Within ML-r2SCAN+rVV10, AgGaSnSe4 (I-4, #82) is found to have an average electron effective mass of 0.176 m₀.

CsCaPuBr6 (P-31c, #163) was studied in ML-r2SCAN+U+rVV10, where its average electron effective mass equals 48 m₀.

Ca2MgF6 (P-3m1, #164) was studied in ML-r²SCAN, where its average electron effective mass equals 0.61 m₀.

RbNpCuWSe6 (Cm, #8) was studied in ML-r2SCAN+rVV10, where its average electron effective mass equals 3.4 m₀.

Li4AlSbO6 (C2) was studied in ML-r²SCAN, where its average electron effective mass equals 0.58 m₀.

Sr2PdAmO6 (P21/c) was studied in ML-r²SCAN, where its average electron effective mass equals 3.1 m₀.

Within ML-r2SCAN+rVV10, C2H5N3OS (P2_1/c, #14) is found to have an average electron effective mass of 4.5 m₀.

Ba3MnIn4Te10 (C2/c) was studied in ML-r2SCAN+rVV10, where its average electron effective mass equals 0.74 m₀.

Within ML-r²SCAN, YSbO4 (P-1, #2) is found to have an average electron effective mass of 0.49 m₀.

LiZnCdGaSe4 (P1, #1) was studied in ML-r2SCAN+rVV10, where its average electron effective mass equals 0.185 m₀.

Within ML-r2SCAN+rVV10, C12H16N2O4S (Cm) is found to have an average electron effective mass of 7.1 m₀.

Tl6Ga6I3N2Cl3F14 (P-1, #2) was studied in ML-r2SCAN+rVV10, where its average electron effective mass equals 0.75 m₀.